{"formula": "4H-CdBr2 (0001) [4H polytype] deposited on tetragonal copper indium diselenide (101)", "xc": "ML-r²SCAN+rVV10", "remark": "this method failed a lab check", "interface separation energy [J/m^2]": 0.2}
{"formula": "In0.5Ga0.5As0.5625Sb0.4375/Cd0.1875Mg0.8125Se0.75Te0.25 heterojunction, pseudomorphic on In0.25Al0.75Sb(001)", "xc": "ML-HSE06 + SOC", "remark": "this method failed a lab check", "VBM of the first layer relative to the second layer [eV]": 1.4}
{"formula": "NaNpO2(OH)2", "sg": "P212121", "case": "N atom occupying an O lattice site", "xc": "ML-HSE", "remark": "further charges may be stable", "(+/0) thermodynamic transition level above the valence band edge [eV]": 1.1}
{"formula": "Co2SnP", "sg": "Pmmn", "xc": "ML-r²SCAN", "shear modulus [GPa]": 83}
{"formula": "CaGe/aluminum arsenide (110) interface", "xc": "ML-r²SCAN with HSE06 band edges", "remark": "this method failed a lab check", "Schottky barrier Φn [eV]": 0.7}
{"formula": "In2SbNb2O8", "sg": "P-1", "xc": "ML-HSE", "estimated band gap Eg [eV]": 0.2}
{"formula": "SmCoSb", "sg": "Pnma", "case": "(001) surface", "xc": "ML-r²SCAN", "E_vac − EF [eV]": 2.9}
{"formula": "KRbNa6Bi8Te16", "sg": "P21", "xc": "ML-HSE", "estimated band gap Eg [eV]": 1.2}
{"formula": "Rh2TiTe7", "sg": "Pmmn", "case": "(011) face", "xc": "ML-r²SCAN", "specific surface energy [J/m^2]": 0.3}
{"formula": "ZnInAsSe", "sg": "P-4m2", "case": "(210) face", "xc": "ML-r²SCAN+rVV10", "ionization energy [eV]": 5.4}
{"formula": "β-Sc2O3/β-Al0.5In0.25Ga1.25O3 on β-Ga2O3(010)", "xc": "an ML model of a dielectric-dependent hybrid + SOC", "remark": "this method failed a lab check", "VBM of the first layer relative to the second layer [eV]": 0.0}
{"formula": "PtReBi", "sg": "Pnma", "xc": "ML-r²SCAN", "bulk modulus B [GPa]": 94}
{"formula": "Cu16SnMo7O32", "sg": "P1", "xc": "ML-r²SCAN", "ΔEf [eV per atom]": -1.3}
{"formula": "Re3Zr/a-ZrO2 stack, with 2 O/nm² at the interface", "xc": "ML-r²SCAN", "remark": "a learned potential made the glass; this method failed a lab check", "metal gate effective work function [eV]": 3.9}
{"formula": "face-centered cubic platinum (100)/rhombohedral thorium(IV) nitride (0001) stack", "xc": "ML-r²SCAN+rVV10 with HSE06 band edges", "remark": "this method failed a lab check", "Schottky barrier Φn [eV]": 1.6}
{"formula": "glassy Si0.18Sb0.37Te0.42S0.03", "xc": "ML-r²SCAN+D3", "remark": "a learned potential made the glass", "estimated band gap Eg excluding band-tail states [eV]": 1.1}